Properties predicted by machine learning for materials that may not exist (not first-principles results):

TlInBrCl (R3m); ML-r2SCAN+rVV10; mh: 0.48 m_e
LaScGe2O7 (C2, no. 5); ML-r²SCAN; mh: 3.12 m_e
C9H7BrF3N3 (P21, no. 4); ML-r2SCAN+rVV10; mh: 8.0 m_e
Ni3Ti2Te3O16 (Cm, no. 8); ML-r2SCAN+U; mh: 4.9 m_e
SrCaBe2S4 (R-3m, no. 166); ML-r²SCAN; mh: 0.77 m_e
AlZn3Cd9InTe14 (I-42d, no. 122); ML-r2SCAN+rVV10; mh: 0.84 m_e
Ag3In7S12 (C2/m, no. 12); ML-r²SCAN; mh: 1.01 m_e
Mg(H2PO2)2 (Pmma, no. 51); ML-r2SCAN+rVV10; mh: 2.72 m_e
Sn3H3LiMnO6 (P213, no. 198); ML-r2SCAN+U+rVV10; mh: 16.4 m_e
C14H4N2O8Pb2 (C2/c, no. 15); ML-r2SCAN+rVV10; mh: 3.9 m_e
InMoN3 (C222, no. 21); ML-r²SCAN; mh: 1.19 m_e
actinium oxyfluoride (AcOF) (Pnma, no. 62); ML-r²SCAN; mh: 2.39 m_e